Estimates from a network trained on simulations for possibly hypothetical materials (not first-principles results)

ML-r2SCAN + spin-orbit coupling gives Pb11H11BrN2O2S (P-1) a r2SCAN band gap with spin-orbit coupling of 1.61 eV.

ML-r2SCAN + spin-orbit coupling gives AgPaBr6 (C2/m) a r2SCAN band gap with spin-orbit coupling of 1.21 eV.

ML-r2SCAN + spin-orbit coupling gives RbSrNbS4 (P21/m) a r2SCAN band gap with spin-orbit coupling of 2.56 eV.

ML-r2SCAN + spin-orbit coupling gives Ca₃Nd₄Be₃Si₆S₂₄ (#55) (remark: 4f levels left out) a r2SCAN band gap with spin-orbit coupling of 2.60 eV.

ML-r2SCAN + spin-orbit coupling gives Fr3Li3MgCl8 (R-3m) a r2SCAN band gap with spin-orbit coupling of 5.36 eV.

ML-r2SCAN + spin-orbit coupling predicts that CaY₂Te₄ (#13) has a r2SCAN band gap with spin-orbit coupling of 0.83 eV.

ML-r2SCAN + spin-orbit coupling predicts that HgGaAlTe3S (P1) has a r2SCAN band gap with spin-orbit coupling of 1.30 eV.

ML-r2SCAN + spin-orbit coupling predicts that alpha-Li₃AlH₆ has a r2SCAN band gap with spin-orbit coupling of 4.03 eV.

ML-r2SCAN + spin-orbit coupling gives CsSF₅ (#62) a r2SCAN band gap with spin-orbit coupling of 5.54 eV.

ML-r2SCAN + spin-orbit coupling gives Tl4P21I (Cmcm) a r2SCAN band gap with spin-orbit coupling of 1.36 eV.

ML-r2SCAN + spin-orbit coupling gives N₁₈H₁₈O₂S₂ (#14) a r2SCAN band gap with spin-orbit coupling of 4.77 eV.

ML-r2SCAN + spin-orbit coupling gives AlTa₃N₆ (#11) a r2SCAN band gap with spin-orbit coupling of 0.99 eV.

ML-r2SCAN + spin-orbit coupling gives KErScFeTe₅ (#14) (remark: 4f levels left out) a r2SCAN band gap with spin-orbit coupling of 0.42 eV.

ML-r2SCAN + spin-orbit coupling predicts that Rb2PtBr3Cl (Amm2) has a r2SCAN band gap with spin-orbit coupling of 1.63 eV.

ML-r2SCAN + spin-orbit coupling predicts that Hg(AsF6)Br (P1) has a r2SCAN band gap with spin-orbit coupling of 2.10 eV.

ML-r2SCAN + spin-orbit coupling predicts that Ge₉H₁₀O₂ (#164) has a r2SCAN band gap with spin-orbit coupling of 1.76 eV.